Estimates for ideal, clean interfaces

Compound, Method, Remark, Ideal work of separation [J/m2]
Fd-3m MgCu2(110) on R-3m RbLuS2(10-14), estimated r²SCAN+rVV10, this method failed a lab check: work of separation, 1
BiVO4(11-1) (C2/c)/YOF(0001) (R-3m) interface, estimated r²SCAN+rVV10, -, 0.4
NaBr(100) (Fm-3m)/LaSeF(10-14) (P63/mmc) interface, estimated r²SCAN+rVV10, -, 0.5
Pd(100) (Fm-3m)/LuPd(110) (Pm-3m) interface, estimated r²SCAN+rVV10, -, 4.5
KBr(100) (Fm-3m)/GaSe(0001) (P63/mmc) interface, estimated r²SCAN+rVV10, -, 0.2
KLaS2(0001) (R-3m)/CaAgAs(0001) (P-62m) interface, estimated r²SCAN+rVV10, -, 1
P4/mmm CoPt(101) on F-43m CdTe(110), estimated r²SCAN+rVV10, this method failed a lab check: work of separation, 1.3
C54-type TiSi2(111)/Sr(111) interface, estimated r²SCAN+rVV10, "this method has passed no lab check, and failed one on pairs that react", 1.8
Na2O(111)/TiN(001) interface, estimated r²SCAN+rVV10, this method failed a lab check: a work of adhesion's change between two substrates, 0.4
B13C2(0001) (R-3m)/TiAl3(112) (I4/mmm) interface, estimated r²SCAN+rVV10, -, 3.9
ZrSi(210)/Ta(110) interface, estimated r²SCAN+rVV10, "this method has passed no lab check, and failed one on pairs that react", 3.7
Cr(111) (Im-3m)/Ni2In3(0001) (P-3m1) interface, estimated r²SCAN+rVV10, -, 3.6
Ce(111) on AlF3(01−12) (rhombohedral trifluoride structure), estimated r²SCAN+rVV10, this method failed a lab check: a work of adhesion's change between two substrates, 1.1
Im-3m Cr(110) on P-3m1 CaO2H2(0001), estimated r²SCAN+rVV10, this method failed a lab check: work of separation, 0.5
BaGeF6(11-20) (R-3m)/CdS(10-10) (P63mc) interface, estimated r²SCAN+rVV10, -, 0.3
NiSi2(110)/Ni(111) interface, estimated r²SCAN+rVV10, "this method has passed no lab check, and failed one on pairs that react", 4.1
CrB4(101) (Pnnm)/LaPt2(100) (Fd-3m) interface, estimated r²SCAN+rVV10, -, 3.1
BaZrO3(110) (Pm-3m)/CuAlO2(01-12) (R-3m) interface, estimated r²SCAN+rVV10, -, 1.5
C2/m Nb2Se(100) on Fm-3m Cu(100), estimated r²SCAN+rVV10, -, 2.3
InBi(102) (P4/nmm)/AgAlTe2(110) (I-42d) interface, estimated r²SCAN+rVV10, this method failed a lab check: work of separation, 0.4
R-3m PtCoO2(0001) on Pnma IrSi(101), estimated r²SCAN+rVV10, -, 5.4
Co2FeAl(111) (Fm-3m)/ZrSe2(0001) (P-3m1) interface, estimated r²SCAN+rVV10, this method failed a lab check: work of separation, 1.8
Pd3B(010) (Pnma)/B6O(0001) (R-3m) interface, estimated r²SCAN+rVV10, this method failed a lab check: work of separation, 3.2
NbIr3(100) (Pm-3m)/WS2(0001) (P63/mmc) interface, estimated r²SCAN+rVV10, this method failed a lab check: work of separation, 1.6